Neural-network predictions for materials that may not exist

We ran an ML model of a dielectric-dependent hybrid with spin–orbit coupling on the Ca$_{x}$Pb$_{1-x}$GeO$_{3}$ (x = 0.5)/AgTa$_{x}$Sb$_{1-x}$O$_{3}$ (x = 0.5) heterojunction (substrate: LaGaO$_{3}$(001)) (remark: this method failed a lab check) and found that its valence band step from AgTa$_{0.5}$Sb$_{0.5}$O$_{3}$ to Ca$_{0.5}$Pb$_{0.5}$GeO$_{3}$ is 0.64 eV.
We ran ML-r2SCAN meta-GGA on a dilute solid solution of titanium in copper and found that its dissolution energy from the elemental solute is 0.26 eV.
When an amorphous SiO$_{2}$–HfO$_{2}$ dielectric stack incorporating a layer of Ag–B–O with cation fractions of 75% Ag and 25% B is calculated with ML-r2SCAN meta-GGA (remark: a learned potential made the glass; this method failed a lab check; the HfO2 is largely crystalline), the V$_{th}$ shift is -0.871 V.
We ran ML-r2SCAN with HSE06 band edges on germanium (111) covered by La$_{2}$Ni$_{3}$ (remark: this method failed a lab check) and found that its n-type barrier height is 0.49 eV.
When the lead metastannate/lanthanum scandate heterojunction (substrate: SrTiO$_{3}$(001)) is calculated with an ML model of a dielectric-dependent hybrid with spin–orbit coupling (remark: this method failed a lab check), the valence band step from LaScO$_{3}$ to PbSnO$_{3}$ is 0.51 eV.
When the (010) facet of In$_{2}$ZnCa$_{3}$ (Cmmm, no. 65) is calculated with ML-BEEF-vdW, on RPBE's structures, the BEEF-vdW hydrogen adsorption energy E$_{ads}$ is -0.32 eV.
When strontium metaantimonate (10-12) on lithium bromide (100) is calculated with ML-r2SCAN+rVV10 (remark: this method failed a lab check), the work of separation W$_{sep}$ is 0.64 J m⁻².
When calcium heptafluorotantalate (P2$_{1}$/m, no. 11) is calculated with ML-r2SCAN meta-GGA, the electron effective mass m* is 13.6 m_0.
When Al$_{2}$Fe$_{3}$Y (Cmmm, no. 65) is calculated with ML-HSE06 hybrid DFT, the predicted band-gap energy is 0.00 eV.
When amorphous AgGeTe (atomic ratio Ag:Ge:Te = 4:39:57) is calculated with ML-r2SCAN with HSE06's shift (remark: a learned potential made the glass; this method failed a lab check), the predicted Tauc optical gap is 0.32 eV.
When VMnCo$_{14}$O$_{16}$ (P6$_{3}$/m, no. 176) is calculated with ML-HSE06 hybrid DFT, the optical dielectric constant is 5.21.
When trigonal silicon nitride (10-10) on Rb$_{2}$PtS$_{2}$ (001) is calculated with ML-r2SCAN+rVV10 (remark: this method failed a lab check), the work of separation W$_{sep}$ is 1.34 J m⁻².
We ran ML-r2SCAN meta-GGA on Ir$_{14}$Ag$_{7}$Ni$_{2}$Y$_{17}$ (C2/m, no. 12) and found that its plasma frequency ω$_{p}$ is 2.52 eV.
We ran ML-r2SCAN+rVV10 on Ta$_{5}$Ge$_{3}$ (110) on CaMg$_{2}$As$_{2}$ (0001) (remark: this method failed a lab check) and found that its work of separation W$_{sep}$ is 1.91 J m⁻².
When silicon covered by a-Ba$_{0.8}$Ti$_{0.2}$O$_{1.2}$ is calculated with ML-r2SCAN with hybrid band edges (remark: a learned potential made the glass; this method failed a lab check), the CBO (Ba$_{0.8}$Ti$_{0.2}$O$_{1.2}$ relative to Si) is 1.14 eV.
We ran ML-r2SCAN meta-GGA on Tm$_{4}$Na$_{5}$Si$_{4}$O$_{16}$F (I-4, no. 82) and found that its optical dielectric constant is 2.95.